Rough figures, taken from calculations and perturbed at random

According to approximate HSE06, a fluorine-on-oxygen substitution complexed with a lanthanum-on-hafnium substitution in o-hafnium oxide (Pca2₁) (remark: the host may rearrange around F_O–La_Hf(+2); the host may rearrange around La_Hf(+1)) has an association energy (energy cost of separating the pair) for (F_O-La_Hf)²⁺ formed from F_O¹⁺ + La_Hf¹⁺ of 0.19 eV.